Estimated by a model fitted to DFT

V5Si3(100) with a MoGe2(001) overlayer was studied in ML-estimated r²SCAN+rVV10, where its interfacial work of separation equals 4.2 J/m².
Within ML-estimated r²SCAN+rVV10, MnS(100) with a RhSi(100) overlayer (remark: this method failed a lab check: work of separation) is found to have an interfacial work of separation of 1.1 J/m².
Cu(001) on Si-ended V3Si(111) (A15 structure) was studied in ML-estimated r²SCAN+rVV10 (remark: this method has passed no lab check, and failed one on pairs that react), where its interfacial work of separation equals 3.3 J/m².
Within ML-estimated r²SCAN+rVV10, AuSn(0001) with a NbP(001) overlayer is found to have an interfacial work of separation of 3.2 J/m².
Within ML-estimated r²SCAN+rVV10, PbI2(0001) with a ScAs(100) overlayer (remark: this method failed a lab check: work of separation) is found to have an interfacial work of separation of 0.3 J/m².
Within ML-estimated r²SCAN+rVV10, ZrMo2(111) with a NbSi2(0001) overlayer is found to have an interfacial work of separation of 4.9 J/m².
Within ML-estimated r²SCAN+rVV10, Pm-3m Ni3Si(111) on P-3m1 BaMg2Bi2(0001) (remark: this method failed a lab check: work of separation) is found to have an interfacial work of separation of 2 J/m².
Within ML-estimated r²SCAN+rVV10, CaMoO4(001) with a TbHg(100) overlayer (remark: this method failed a lab check: work of separation) is found to have an interfacial work of separation of 2.5 J/m².
Within ML-estimated r²SCAN+rVV10, HfW2(111) with a Cu3Au(110) overlayer is found to have an interfacial work of separation of 4.3 J/m².
SnF3(110) with a CoGe2(110) overlayer was studied in ML-estimated r²SCAN+rVV10 (remark: this method failed a lab check: work of separation), where its interfacial work of separation equals 0.8 J/m².
Fm-3m Rb2TeCl6(100) on Fm-3m CsH(100) was studied in ML-estimated r²SCAN+rVV10, where its interfacial work of separation equals 0.2 J/m².
Within ML-estimated r²SCAN+rVV10, Re(10-10) with a Ta(111) overlayer is found to have an interfacial work of separation of 5.2 J/m².